Estimated by a model fitted to DFT

formula & space group & system & theory & remark & result \\
\hline
Y2O3 & - & Te_i in the +2 charge state, bixbyite & ML-predicted r2SCAN & - & migration enthalpy 1.41 eV \\
4H-SiC & - & nearest-neighbour configuration of Au occupying one C site and a single F atom replacing C & ML-estimated HSE06 & - & Fermi-level-dependent binding energy at the conduction band's bottom 2.24 eV \\
HfO2 & Pca21 & 1NN complex of one Mn atom in an interstitial position with interstitial O & ML-predicted HSE06 & - & binding energy of the complex formed via Mn_i(-2) + O_i(-2) → Mn_i–O_i(-4) 0.04 eV \\
HfSiO4 & I41/amd & Si vacancy beside a V_Si vacancy & ML-estimated HSE06 & - & charge-conserving binding energy for v_Si(-4) + v_Si(-4) → v_Si–v_Si(-8) -2.92 eV \\
MoS2 & - & +1 state of the interstitial Ta atom, bulk 2H & ML-estimated HSE06 & - & rate-limiting migration barrier 1.42 eV \\
wurtzite GaN & - & 1NN complex of P at a site normally held by N with the Br_N substitutional defect & ML-estimated HSE06 & shallow levels aren't counted & position of the +2/0 level above the VBM 2.87 eV \\
2H-WS2 & - & Be interstitial in the first coordination shell of Zn occupying one W site & surrogate HSE06 & - & reaction energy gain for Zn_W(-2) + Be_i(+1) → Zn_W–Be_i(-1) 2.58 eV \\
diamond-cubic Ge & Fd-3m & sulfur at a germanium site paired with tellurium substituting for germanium & surrogate HSE06 & - & binding energy (Fermi level at mid-gap) 1.39 eV \\
diamond cubic Si & Fd-3m & In_Si-N_i complex & ML-estimated HSE06 & - & binding energy of the neutral pair 1.45 eV \\
rutile SnO2 & - & Fe_Sn-Ni_i pair & estimated HSE06 & - & binding energy for E_F pinned at the conduction band's bottom 0.52 eV \\
zinc-blende CdTe & - & +4 state of diffusing Hf interstitials & ML-r2SCAN & - & migration barrier 1.4 eV \\
beta-Ga2O3 & - & Ge_Ga-Zn_Ga complex & estimated HSE06 & shallow levels aren't counted & transition level above valence band (+1/0) 0.61 eV \\